These calculated values have been blurred a little, so none is exact.

Our approximate HSE06 estimate of the transition level below conduction band (0/-1) for B on Si's site next to C on N's site in β-Si3N4 (P63/m) is 3.87 eV.
Here the transition level below conduction band (-1/-2) for a magnesium–nitrogen defect pair (MgSi–NO) in quartz (silicon dioxide) (P3₂21) (remark: Mg_Si–N_O can rearrange into a lower defect) is given by approximate HSE06 as about 2.93 eV.
The table lists the approximate HSE06 transition level below conduction band (0/-1) for a titanium–hydrogen defect pair (Ti(Mg)–Hᵢ) in periclase (magnesia) as about 0.66 eV.
Question: For an aluminum–vacancy defect pair (AlZr–VO) in ordered Hf₀.₅Zr₀.₅O₂ (Pc, alloy in an ordered configuration), what is the transition level below conduction band (+1/0) in approximate HSE06? Answer: 1.20 eV.
With exchange and correlation described by approximate HSE06, the transition level below conduction band (+3/+2) for a magnesium–nitrogen defect pair (MgAl–NO) in theta-aluminium oxide (remark: Mg_Al–N_O(+3) has rearranged away from the named sites; the host may rearrange around Mg_Al–N_O(+3)) is about 6.62 eV.
Approximate HSE06 puts the transition level below conduction band (+1/0) for a carbon–lithium defect pair (CGa–LiGa) in wurtzite gallium(III) nitride (P6₃mc) at about 3.22 eV.
Modelling beryllium at the silicon position (BeSi) in 3C-silicon carbide (F-43m) with approximate HSE06, one finds that the transition level below conduction band (-1/-2) is 1.26 eV.
Entry for a zinc–vacancy defect pair (ZnGa–VGa) in IGZO (P2/m, alloy in an ordered configuration) (remark: the host may rearrange around Zn_Ga–v_Ga(0); the host may rearrange around Zn_Ga–v_Ga(-1)): approximate HSE06 transition level below conduction band (0/-1) = about 1.8 eV.
